Neural-network predictions for materials that may not exist (not first-principles results).

Formula; Functional; Remark; Interfacial work of separation [J/m2]
RbSmS2(10-14) with a NdAlO3(10-14) overlayer; ML-r²SCAN+rVV10; this method failed a lab check; 0.83
InOF(011) with a PbF2(111) overlayer; ML-r²SCAN+rVV10; this method failed a lab check; 1.02
ZnPdF6(01-12) with a TbZn(111) overlayer; ML-r²SCAN+rVV10; this method failed a lab check; 6.23
LaGaO3(100) with a CoSn2(101) overlayer; ML-r²SCAN+rVV10; this method failed a lab check; 0.82
R3m BaTiO3(11-20) on P6322 CaTa4O11(10-12); ML-r²SCAN+rVV10; this method failed a lab check; 1.69
RbErO2(0001) with a V2AlC(0001) overlayer; ML-r²SCAN+rVV10; this method failed a lab check; 0.37
Sr3BiN(100) with a HfS3(001) overlayer; ML-r²SCAN+rVV10; this method failed a lab check; 1.05
BaSe3(100) with a Nb2AlC(0001) overlayer; ML-r²SCAN+rVV10; this method failed a lab check; 3.52
Si(110) with a Co2FeAl(100) overlayer, coincidence cell 2; ML-r²SCAN+rVV10; this method failed a lab check; 4.39
LaOF(001) with a RbSmS2(10-14) overlayer; ML-r²SCAN+rVV10; this method failed a lab check; 0.98
ScPdSb(110) with a Sr3BiN(110) overlayer, coincidence cell 2; ML-r²SCAN+rVV10; this method failed a lab check; 1.08
Pm-3m Ba3SnO(100) on P42/mnm SnO2(110); ML-r²SCAN+rVV10; this method failed a lab check; 2.12
ZnSe(110) with a cubic GeTe(110) overlayer; ML-r²SCAN+rVV10; this method failed a lab check; 0.38
Hf2N2S(0001) with a Zn(0001) overlayer, coincidence cell 2; ML-r²SCAN+rVV10; this method failed a lab check; 0.67
Pm-3m TmMg(110) on Fm-3m HfO2(111); ML-r²SCAN+rVV10; this method failed a lab check; 1.78
BiCuS2(001) with an YRh2(111) overlayer; ML-r²SCAN+rVV10; this method failed a lab check; 2.76